According to ML-r2SCAN, Ca3NdZnGa3Cu3Si9 [P-6m2] has an absorption cross section per unit volume of a small sphere in water from 700 to 1350 nm of 5.50 μm²/μm³.

At the ML-r2SCAN+rVV10 level, Y7As3 [R3m] shows an absorption cross section per unit volume of a small sphere in water from 700 to 1350 nm of 7.34 μm²/μm³.

According to ML-r2SCAN, Sc3MgGa2 intermetallic [I4/mmm] has an absorption cross section per unit volume of a small sphere in water from 700 to 1350 nm of 3.73 μm²/μm³.

At the ML-r2SCAN level, Ba2PdAu intermetallic [P4/mmm] shows an absorption cross section per unit volume of a small sphere in water from 700 to 1350 nm of 9.5 μm²/μm³.

According to ML-r2SCAN, TaNiRh intermetallic [P63/mmc] has an absorption cross section per unit volume of a small sphere in water from 700 to 1350 nm of 4.52 μm²/μm³.

According to ML-r2SCAN+rVV10, CoIrTe4 [P2/m] has an absorption cross section per unit volume of a small sphere in water from 700 to 1350 nm of 6.62 μm²/μm³.

According to ML-r2SCAN, Ca5In3Ge3N5 [I-4m2] has an absorption cross section per unit volume of a small sphere in water from 700 to 1350 nm of 6.81 μm²/μm³.

At the ML-r2SCAN level, Y8Au2Ga intermetallic [C2/m] shows an absorption cross section per unit volume of a small sphere in water from 700 to 1350 nm of 5.34 μm²/μm³.

At the ML-r2SCAN level, Ti3Ge3SbPt6Rh2 [Pmmm] shows an absorption cross section per unit volume of a small sphere in water from 700 to 1350 nm of 3.58 μm²/μm³.

According to ML-r2SCAN, the barium copper indium arsenide BaCu2InAs [I4mm] has an absorption cross section per unit volume of a small sphere in water from 700 to 1350 nm of 8.58 μm²/μm³.

At the ML-r2SCAN level, TiPtZnAl intermetallic [F-43m] shows an absorption cross section per unit volume of a small sphere in water from 700 to 1350 nm of 3.72 μm²/μm³.

According to ML-r2SCAN, ScNb3Cr3Fe2 intermetallic [Imma] has an absorption cross section per unit volume of a small sphere in water from 700 to 1350 nm of 3.19 μm²/μm³.